Machine-learning estimates, not calculations

4H-silicon carbide (#186), Co interstitial migration, net charge 0 by ML-estimated HSE => migration barrier 1.54 eV
cuprite copper(I) oxide (#224), Mo interstitial migration, net charge +4 by ML-estimated HSE => migration barrier 1.34 eV
bixbyite indium(III) oxide (#206), (Ge_In + Sc_In) complex by ML-estimated HSE => binding energy (positive if they attract) (Fermi level at mid-gap) 0.03 eV
molybdenite (molybdenum disulphide) (#194), (Fe_Mo + Sc_Mo) complex by ML-estimated HSE => binding energy (positive if they attract) (Fe_Mo(0) + Sc_Mo(-2) → Fe_Mo–Sc_Mo(-2)) -0.05 eV
diamond cubic Si (Fd-3m), Ag on Si's site next to interstitial C by ML-estimated HSE => binding energy (positive if they attract) (Fermi level at the valence band's top) 1.21 eV
gallium arsenide (GaAs), Lu–vacancy pair moving on the Ga sublattice, triply negative by estimated HSE => migration barrier 2.25 eV
aluminum nitride (AlN), (S_N + Beᵢ) complex by surrogate HSE => binding energy (positive if they attract) (S_N(0) + Be_i(0) → S_N–Be_i(0)) 0.44 eV
HfO2 (Pca21), N migration by the vacancy mechanism, polar orthorhombic, on O's site, paired with a vacancy of O, charge -1 by ML-predicted HSE => migration barrier 2.71 eV
hexagonal germania, (P_Ge + Nᵢ) complex by ML-estimated HSE (remark: shallow levels aren't counted) => transition level above valence band (+2/+1) 1.66 eV
ordered Hf₀.₅Zr₀.₅O₂ (#7), (C_O + Cu_Hf) complex, ordered mixed crystal by estimated HSE (remark: shallow levels aren't counted) => transition level above valence band (+5/+4) 1.06 eV
monoclinic gallium(III) oxide, (Be_Ga + Fᵢ) complex by ML-HSE (remark: shallow levels aren't counted) => transition level above valence band (0/-1) 1.57 eV
baddeleyite (zirconium dioxide), (V_O + V_O) complex by surrogate HSE => binding energy (positive if they attract) (v_O(0) + v_O(0) → v_O–v_O(0)) 0.12 eV
zinc telluride (ZnTe), (W_Zn + V_Te) complex by ML-HSE => binding energy (positive if they attract) (Fermi level at the valence band's top) -0.88 eV
InGaAs2 (P-4m2), Hf migration by the interstitial mechanism, ordered zinc-blende, charge +2 by surrogate HSE => migration barrier 1.24 eV
rhombohedral LaAlO3 (R-3c), Na on Al's site next to interstitial Ni by estimated HSE (remark: shallow levels aren't counted) => transition level below conduction band (+1/0) 3.81 eV
hexagonal lanthana (#164), P–vacancy pair moving on the O sublattice, singly positive by ML-predicted r²SCAN => migration barrier 1.42 eV
indium phosphide (InP), (Ga_P + O_P) complex by surrogate HSE (remark: shallow levels aren't counted) => transition level above valence band (0/-1) 0.86 eV
zincblende Si₀.₅Ge₀.₅, (Sb_Ge + Cuᵢ) complex, ordered mixed crystal by ML-predicted HSE (remark: shallow levels aren't counted) => transition level above valence band (+2/0) 0.6 eV
rutile tin dioxide (#136), Sb interstitial migration, singly negative by surrogate r²SCAN => migration barrier 0.92 eV
alpha-quartz SiO2 (P3221), Be on Si's site next to Li on Si's site by estimated HSE => binding energy (positive if they attract) (Be_Si(-2) + Li_Si(-1) → Be_Si–Li_Si(-3)) -0.44 eV
gallium nitride (GaN), (Nb_Ga + Si_Ga) complex by surrogate HSE => binding energy (positive if they attract) (Nb_Ga(+1) + Si_Ga(+1) → Nb_Ga–Si_Ga(+2)) -0.35 eV
zinc oxide (ZnO), (Coᵢ + Fᵢ) complex by ML-estimated HSE => binding energy (positive if they attract) (Co_i(+1) + F_i(-1) → Co_i–F_i(0)) 0.78 eV
alpha-tin monoxide (#129), (Be_Sn + N_O) complex by ML-estimated HSE => binding energy (positive if they attract) (between neutral defects) 0.44 eV
ZrSiO4 (I41/amd), Re on Zr's site next to Sr on Zr's site by surrogate HSE (remark: shallow levels aren't counted) => transition level above valence band (+1/0) 2.57 eV